Surrogate-model predictions

ML-predicted r²SCAN gives interstitial vanadium diffusion in tetragonal zirconium(IV) oxide (space group P4$_2$/nmc) (q = +3) a migration barrier of 2.06 eV.
ML-estimated r2SCAN gives La_Si with a neighbouring V_Si carrying total charge +3 in silicon a migration barrier of 2.52 eV.
surrogate r2SCAN gives Ni(i) in the +1 charge state in SiC (3C) a diffusion barrier of 1.66 eV.
ML-estimated HSE06 gives Sb on interstitial sites, q = -1 in GeO2 (space group P3121) (α-quartz) a migration energy of 1.06 eV.
ML-predicted r2SCAN gives Nb hopping via vacancies in Y2O3 (space group Ia-3) (bixbyite, on Y's site, paired with a vacancy of Y, charge -1) a migration barrier of 3.28 eV.
ML-predicted r2SCAN gives Br_i in charge state -1 in SiO2 (α-quartz) a migration barrier of 0.25 eV.
ML-estimated HSE06 predicts that mobile interstitial Cu with charge 0 in ZnTe (zinc-blende) has a migration barrier of 0.29 eV.
ML-predicted HSE predicts that migration of the vanadium interstitial in indium phosphide (space group F-43m) (zinc-blende, 1+ charge state) has a migration barrier of 1.01 eV.